Estimated by a model fitted to DFT

Compound & Method & Remark & Work of separation [J/m^2] \\
\hline
Ti2GaN (0001) [P63/mmc] on top of Bi2Se3 (0001) [R-3m] & surrogate r2SCAN+rVV10 & this method failed a lab check: work of separation & 2.94 \\
Hf (0001) coating on C (111) (diamond structure) & surrogate r2SCAN+rVV10 & this method failed its lab check & 3.1 \\
CoSn (10-10) [P6/mmm] on top of Si (111) [Fd-3m] & surrogate r2SCAN+rVV10 & this method failed a lab check: work of separation & 2.65 \\
Nb3B2 (100) [P4/mbm] on top of TaS3 (10-2) [P21/m] & surrogate r2SCAN+rVV10 & - & 2.61 \\
Ni2Si (100) [Pnma] on top of CaWO4 (112) [I41/a] & surrogate r2SCAN+rVV10 & this method failed a lab check: work of separation & 1.08 \\
TiSi2 (001) [Cmcm] on top of RbLuSe2 (10-11) [R-3m] & surrogate r2SCAN+rVV10 & this method failed a lab check: work of separation & 0.33 \\
Pd5B2 (100) [C2/c] on top of K2Te (111) [Fm-3m] & surrogate r2SCAN+rVV10 & this method failed a lab check: work of separation & 0.93 \\
Fm-3m PtSn2(111) on P42/mnm RuO2(101) & surrogate r2SCAN+rVV10 & - & 1.27 \\
TeO2 (110) [P41212] on top of YI3 (0001) [R-3] & surrogate r2SCAN+rVV10 & - & 0.21 \\
YSi2 (101) [I41/amd] on top of VNi3 (112) [I4/mmm] & surrogate r2SCAN+rVV10 & - & 3.64 \\
LaFeO3 (100) [Pnma] on top of AlP (110) [F-43m] & surrogate r2SCAN+rVV10 & - & 2.01 \\
P43212 ZnP2(001) on Pm-3m CsPbF3(110) & surrogate r2SCAN+rVV10 & - & 0.48 \\
P-3m1 Ti2O(10-10) on P-3m1 MgCl2(0001) & surrogate r2SCAN+rVV10 & this method failed a lab check: work of separation & 0.39 \\
TaS2 (0001) [P63/mmc] on top of Zr (0001) [P63/mmc] & surrogate r2SCAN+rVV10 & - & 4.31 \\
Fm-3m Yb(100) on P4/nmm CaHBr(001) & surrogate r2SCAN+rVV10 & this method failed a lab check: work of separation & 0.38 \\
P63/mmc Hf(0001) on F-43m BP(110) & surrogate r2SCAN+rVV10 & this method failed a lab check: work of separation & 3.63 \\
Li (110) [Im-3m] on top of RbSmSe2 (10-14) [R-3m] & surrogate r2SCAN+rVV10 & this method failed a lab check: work of separation & 0.84 \\
ZrTe3 (001) [P21/m] on top of CaAg (001) [Cmcm] & surrogate r2SCAN+rVV10 & - & 1.32 \\
Fm-3m NiSi2(110) on I-42d CuGaS2(110) & surrogate r2SCAN+rVV10 & this method failed a lab check: work of separation & 1.02 \\
Pt3Ge (101) [I4/mcm] on top of NdHg (111) [Pm-3m] & surrogate r2SCAN+rVV10 & - & 3.21 \\
Fdd2 PtF4(010) on R-3c IrF3(01-12) & surrogate r2SCAN+rVV10 & - & 1.35 \\
MoB (001) [I41/amd] on top of LaPd3 (100) [Pm-3m] & surrogate r2SCAN+rVV10 & - & 3.5 \\
Im-3m Fe(111) on I4/mmm Sm2O2Te(101) & surrogate r2SCAN+rVV10 & this method failed a lab check: work of separation & 1.83 \\
Fd-3m LaRu2(111) on Fd-3m LaPt2(111) & surrogate r2SCAN+rVV10 & - & 3.44 \\
P-4m2 CdZnTe2(100) [zincblende (110)] on I-42d CuAlS2(110) & surrogate r2SCAN+rVV10 & - & 0.34 \\
Rh (001) coating on NiSi2 (111) (fluorite type) & surrogate r2SCAN+rVV10 & this method has passed no lab check, and failed one on pairs that react & 4.68 \\
Cr5B3 (001) [I4/mcm] on top of ZrAl3 (001) [I4/mmm] & surrogate r2SCAN+rVV10 & - & 5.25 \\
Cr (110) [Im-3m] on top of As2Se3 (010) [P21/c] & surrogate r2SCAN+rVV10 & this method failed a lab check: work of separation & 2.28 \\
Mo3B2 (201) [P4/mbm] on top of TiNiSn (100) [F-43m] & surrogate r2SCAN+rVV10 & this method failed a lab check: work of separation & 3.57 \\
Fm-3m GeTe(100) on R-3m RbDyS2(0001) & surrogate r2SCAN+rVV10 & - & 0.24 \\
Ti3Se4 (11-20) [P63/m] on top of ZrSi2 (021) [Cmcm] & surrogate r2SCAN+rVV10 & - & 1.22 \\
Tb (0001) [P63/mmc] on top of V3Sn (111) [Pm-3n] & surrogate r2SCAN+rVV10 & - & 3.34 \\